Neural-network predictions for real and hypothetical materials (not calculations).

Crystal; Symmetry; Case; Theory; Remark; Result
B12 C3 Cr6 Os6 Pr2; P3m1, no. 156; -; ML-r2SCAN meta-GGA; -; ΔHf -0.32 eV/atom
SiO2/HfO2 (amorphous, oxide dipole layer with Tl/W = 75/25); -; -; ML-r2SCAN meta-GGA; "a learned potential made the glass; this method failed a lab check; the HfO2 is largely crystalline"; threshold voltage shift -0.984 V
As2 Cd1 Zn1; P21/c, no. 14; -; ML-r2SCAN+rVV10; -; ΔHf -0.15 eV/atom
BaPd2F8; C2/m; -; ML-r2SCAN meta-GGA; -; ΔHf -2.22 eV/atom
non-crystalline Ga55Te45 (at.%); -; -; ML-r2SCAN+rVV10; a learned potential made the glass; E_form -0.24 eV/atom
Fm-3m LiBr(110) on R-3m CuAlO2(01-12), fit 2; -; -; ML-r2SCAN+rVV10 with HSE06 band edges; -; valence band offset ΔEv (positive if lower in CuAlO2) -1.27 eV
largely disordered AlHf on amorphous Al2O3; -; -; ML-r2SCAN meta-GGA; "a learned potential made the glass; this method failed a lab check"; EWF 3.63 eV
BiNbO4; C2/c; -; ML-r2SCANh; without LO-TO splitting; highest optical phonon frequency at Γ 814 cm⁻¹
Po1 Se4 Sn5; I4mm, no. 107; -; ML-r2SCAN+rVV10; -; bulk modulus B 42.4 GPa
amorphous Se51As5Ta44; -; -; ML-r2SCAN+rVV10; a learned potential made the glass; E_form -0.67 eV/atom
Be4BP; Pnma; (001) surface; ML-r2SCAN meta-GGA; -; specific surface energy 0.96 J m-2
Ni1 O6 Pa1 Sr2; P42/mmc, no. 131; -; ML-r2SCAN+U; -; estimated bandgap energy 0.00 eV
NiGa2Se4; Pnna; -; ML-r2SCAN+rVV10; -; hole mass 1.74 mₑ
WFe15P64; P1; -; ML-r2SCAN meta-GGA; -; ΔHf -0.30 eV/atom
KBeAsO4; Pna21; -; ML-r2SCAN meta-GGA; -; bulk modulus B 57 GPa
Mg3 Pt2 Zn1; Pnma, no. 62; -; ML-r2SCAN meta-GGA; -; bulk modulus B 91 GPa
Ag4 Mg7 Po1 Sn7 Sr1; Fmm2, no. 42; -; ML-r2SCAN meta-GGA; -; ΔHf -0.26 eV/atom
Au2 Ir12 Te7; P-6, no. 174; -; ML-r2SCAN meta-GGA; -; ħω_p 2.22 eV
Mg3 Pd2 Sn7 Y11; P-4m2, no. 115; -; ML-r2SCAN meta-GGA; -; estimated bandgap energy 0.00 eV
AlAs0.875Sb0.125/GaAs0.875P0.125 on GaAs(001); -; -; ML-HSE06+SOC; this method failed a lab check; valence band offset ΔEv (positive if lower in GaAs0.875P0.125) -0.25 eV
Al2 Na4 Nb1 O10 Ta1; Pm, no. 6; -; ML-HSE06 hybrid DFT; -; high-frequency dielectric constant 3.47
Cu1 Mn2 S8 Ti2 Zn1; R3m, no. 160; -; ML-r2SCAN meta-GGA; -; ΔHf -1.12 eV/atom
CuSO4; F-43m; (110) surface; ML-r2SCAN+rVV10; -; specific surface energy 0.39 J m-2
Au1 Rb1 Se1; Cmcm, no. 63; Br substituting for Se; ML-HSE06 hybrid DFT; further charges may be stable; (0/-1) charge transition level above the VBM 1.63 eV